# Learned estimates of DFT results for known or invented materials (not calculations)

[ML-r2SCAN+rVV10] melt-quenched amorphous Si0.77Hf0.23O1.11N0.6 (remark: a learned potential made the glass): Young modulus = 126 GPa
[ML-r2SCAN+rVV10] amorphous Ba58Ta42 oxide (remark: a learned potential made the glass): Young modulus = 48.9 GPa
[ML-r2SCAN+rVV10] amorphous As43Se41S16 (remark: a learned potential made the glass): Young modulus = 15.1 GPa
[ML-r2SCAN+rVV10] amorphous Al78Hf22 oxynitride with 50% N (remark: a learned potential made the glass): Young modulus = 183 GPa
[ML-r2SCAN+rVV10] melt-quenched amorphous Al0.5Si0.35Zr0.15O0.25N (remark: a learned potential made the glass): Young modulus = 205 GPa
[ML-r2SCAN+rVV10] amorphous Ta67Ba33 oxynitride with 55% N (remark: a learned potential made the glass): Young modulus = 79 GPa
[ML-r2SCAN+rVV10] melt-quenched amorphous (La2O3)0.381(Nb2O5)0.206(TiO2)0.413 (remark: a learned potential made the glass): Young modulus = 86 GPa
[ML-r2SCAN+rVV10] melt-quenched amorphous (HfO2)0.802(Ta2O5)0.198 (remark: a learned potential made the glass): Young modulus = 132 GPa
[ML-r2SCAN+rVV10] melt-quenched amorphous Ag8W3Se89 (at.%) (remark: a learned potential made the glass): Young modulus = 16.8 GPa
[ML-r2SCAN] melt-quenched amorphous Si70P20Ge10 (remark: a learned potential made the glass; the modulus is about 15% above a fully relaxed glass's): Young modulus = 88 GPa
[ML-r2SCAN+rVV10] melt-quenched amorphous Al2O3–B2O3–GeO2–TiO2 (70 mol% Al2O3, 11.8 mol% B2O3, 12.7 mol% GeO2, 5.5 mol% TiO2) (remark: a learned potential made the glass): Young modulus = 141 GPa
[ML-r2SCAN+rVV10] amorphous Te76Nb24 oxide (remark: a learned potential made the glass): Young modulus = 52.2 GPa